Estimates, from a fitted model

Columns: ML-estimated temperature of fusion [K]; ML-estimated thermal conductivity k [W/(m K)]
Bi1 Br5 Pb1 | 610 0.318
LaSrAlS4 | 1600 1.16
O12 Ti1 V4 | 1200 2.51
Hf1 Ho4 O16 S2 Sr2 | 1900 1.37
Cs9 In1 Sb4 Se12 | 900 0.402
Ag4 S3 Zr2 | 1400 6.2
As2 In1 Na1 Se6 | 760 0.76
RbCuF3 | 1100 2.03
Cs3GdI6 | 910 0.54
Cl3 N1 | 190 1.58
Ba3 Mo2 O9 | 1500 2.02
NbAsO5 | 1300 5.8
Li8PbSe6 | 1100 1.25
Al4 Pb1 Te3 | 1100 8.0
Ga2 Rb1 (#191) | 870 7.4
K3NdGeI10 | 700 0.338
Ba1 Ga2 Se6 Si1 | 1200 0.65
As2 Mg1 Sn1 | 1100 5.6
Ga9 Gd26 Rh8 | 1200 2.54
Gd2S2Se | 1900 2.23
Eu1 I3 Rb1 (#63) | 890 0.68
F4 Fe1 K1 Na1 | 1000 1.73
Ni0.8Sb0.2 | 1400 26.8
F10 Fe3 K1 | 1000 2.78
Ca1 Se2 | 1400 2.13
Rb6CaCe2Cl14 | 980 0.70
Ni0.382Fe2.4776Mn0.1304O4 (Fd-3m) | 1700 7.0
Ca0.1Na0.9 | 410 76
In0.81Si0.19 | 460 36.8
Pd1 Y1 | 1700 47.6
Cs2Sn(AsS3)2 | 790 0.77
In2 Rh1 | 1200 31.5